Rough figures, taken from calculations and perturbed at random.

Turning to substitutional As on Si site 1 of plane 3, with 4 Si nearest neighbors, in sample 3 of an amorphous Pt0.50Si0.50 contact to Si, the approximate HSE06+SOC shift of the electron barrier amounts to -0.8 eV.
Here the hole barrier from the first layer into the second for the BaTixGe1−xO3 (x = 0.5)–Ba0.5Pb0.5Zr0.5Ge0.5O3 heterointerface grown on SrTiO3(001) is given by approximate dielectric-dependent hybrid+SOC as about -0.56 eV.
Modelling a bilayer with InSe on top of PdSe2 (remark: this method failed a lab check: barrier for holes) with approximate r2SCAN+rVV10 with HSE06 band edges, one finds that the hole barrier from the lower sheet into the upper is about 0.68 eV.
[approximate r2SCAN+rVV10 with HSE06 band edges] The valence offset (film less substrate) for a P63mc MgTe(10-10)/P42/mnm MgF2(100) junction is 5.76 eV.
For In0.5625Al0.4375As0.3125P0.6875/In0.6875Ga0.3125P on InP(001), approximate HSE06+SOC gives the electron barrier from the first layer into the second as about -0.1 eV.
In approximate r2SCAN (Ansatz, on a learned potential's structure, grain ang: 15, mesh ang: 32, relaxed ang: 10), the segregation energy per defect associated with the P-doped Mo Σ5(310) GB (tight-site substitution) is -2.60 eV.
The value we adopt for the approximate HSE06 hybrid DFT segregation energy (from the interior of In0.25Ga0.75As) of substitutional Be on the Ga or In site at the In0.25Ga0.75As/GaAs(001) heterointerface (2D concentration of 1.56×10¹⁴ atoms per cm²) is about -0.03 eV.
Approximate r2SCAN+rVV10 | the Hf(0001)/single-layer SnSe junction (remark: the sheet didn't stay whole) | unrelaxed work of separation | about 4.5 J/m²
